## IrSiTe in P21/c, neutral Ir vacancy, Ir-rich
ML-r2SCANh results
defect formation energy: 4.45 eV

## Cu2BeGeTeS3 in Cm
ML-DFT (r2SCAN) results
energy of formation: -0.46 eV per atom

## Lu3ScSe2 in Immm
ML-DFT (r2SCAN) results
resistivity at 300 K: 62 μΩ cm

## cadmium(II) sulfide in F-43m, Cd on the S site
ML-r2SCAN with HSE06 band edges results
remark: further charges may be stable
transition level above valence band (+1/0): 1.84 eV

## Zn2TiV3N6 in R-3m
ML-DFT (r2SCAN) results
energy of formation: -0.94 eV per atom

## ZnRuNb2O8 in P2, temperature: 300
ML-DFT (r2SCAN) results
mean lattice thermal conductivity with one isotope of each element at 300 K by the Boltzmann equation in r2SCAN: 4.7 W/(m K)

## a-SiO2/BeHf interface
ML-DFT (r2SCAN) results
remark: a learned potential made the glass
unrelaxed work of separation: 3.09 J/m²

## In9Cu6Si2O20 in P4/mmm
ML-r2SCAN+rVV10 results
estimated band gap: 0.00 eV